# ML estimates

When LiMgP (space group P63/mmc) is calculated with ML-HSE06 with spin-orbit coupling where it matters, over all directions, the conduction-band effective mass is 0.4 m_0. We ran ML-r2SCAN+U on o-dysprosium manganite and found that its conduction-band effective mass is 1.4 m_0. When CsRb2PdF5 (space group P4/mbm) is calculated with ML-r2SCAN, the conduction-band effective mass is 36 m_0. When ordered Al0.5In0.5TlPb2Br8 (space group Cc) is calculated with ML-r2SCAN+U+rVV10, the conduction-band effective mass is 2.1 m_0. We ran ML-HSE06 with spin–orbit coupling on Ca2Sc2Sn6Te11 (space group I-43m) and found that its conduction-band effective mass is 0.7 m_0. We ran ML-r2SCAN on Cs7ZnIn9S18 (space group P-1) and found that its conduction-band effective mass is 0.4 m_0. When ordered Cd0.2Zn0.8Te0.2Se0.8 (space group P42mc) is calculated with ML-r2SCAN+rVV10, the conduction-band effective mass is 0.13 m_0. When Pb8Zr7WO24 (space group Pm-3m) is calculated with ML-r2SCAN, the conduction-band effective mass is 0.5 m_0. When H5C3N2O2F (space group P-1) is calculated with ML-r2SCAN+rVV10, the conduction-band effective mass is 4 m_0. We ran ML-r2SCAN+U+rVV10 on K2TlMo2Br12 (space group C2) and found that its conduction-band effective mass is 3 m_0. We ran ML-r2SCAN on Ta2SnPtN6 (space group C2/c) and found that its conduction-band effective mass is 0.7 m_0. We ran ML-r2SCAN+rVV10 on C28H46Na2B4 (space group P-1) and found that its conduction-band effective mass is 5 m_0. When Ba12Sr4MgNi3O40 (space group Amm2) is calculated with ML-r2SCAN+U, the conduction-band effective mass is 3 m_0. We ran ML-r2SCAN+rVV10 on Fr2PoBr6 (space group Fm-3m) and found that its conduction-band effective mass is 0.5 m_0. When FrGdCdSe3 (space group Cmcm) is calculated with ML-r2SCAN+rVV10, the conduction-band effective mass is 1.7 m_0. We ran ML-r2SCAN on K5AlO4 (space group Pbca) and found that its conduction-band effective mass is 0.5 m_0.